Q: What does ML-r²SCAN+rVV10 give for the (100) surface of Al1 Bi1 K1 in No. 14?
A: The E_surf is 0.25 J/m^2.

Task: estimate the ML-r²SCAN+rVV10 with HSE06 band edges result for Ir (111) bonded to Si3N4 (10−10) (β-silicon nitride type).
Answer: n-type SBH 3.98 eV

Q: What does ML-HSE give for Al1 Ba1 S4 Sc1 in No. 11?
A: The estimated energy gap is 2.61 eV.

Task: estimate the ML-r²SCAN with HSE06 band edges result for a Si_N center in Fe1 H1 N11 Si8 in No. 81 (remark: further charges may be stable).
Answer: acceptor ionization energy (0/1-) 2.61 eV

Q: What does ML-r²SCAN give for the (1-10) surface of Al1 Cd15 P1 Se31 Zn16 in No. 1?
A: The E_surf is 0.39 J/m^2.

Q: What does ML-r²SCAN give for Mo1 O6 Sb2 in No. 12?
A: The electron effective mass is 1.91 m_0.

Task: estimate the ML-r²SCAN result for Cr4 Sb3 Zn1 in No. 166.
Answer: shear modulus 32.4 GPa

Task: estimate the ML model of a dielectric-dependent hybrid+SOC result for the interface of KNbxSb1−xO3 (x = 0.75) with PbSnO3 on SrTiO3(001) (remark: this method failed a lab check).
Answer: conduction band offset (PbSnO3 relative to KNb0.75Sb0.25O3) 0.70 eV

Task: estimate the ML-HSE06+SOC result for the interface of InxGa1−xSb (x = 0.9375) with InxGa1−xSb (x = 0.25) on In0.9375Ga0.0625Sb(001) (remark: this method failed a lab check).
Answer: conduction band offset (In0.25Ga0.75Sb relative to In0.9375Ga0.0625Sb) -0.08 eV

Task: estimate the ML-r²SCAN+rVV10 result for Co2 In2 Mo1 Zr1 in No. 31.
Answer: estimated energy gap 0.00 eV

Q: What does ML-GGA-PBEsol give for Si2 Sn1 Zr6 in No. 190?
A: The bulk modulus K is 125 GPa.

Task: estimate the ML-r²SCAN+rVV10 result for amorphous Ga0.93Zr0.07O1.535 (remark: a learned potential made the glass).
Answer: E_form -2.13 eV/atom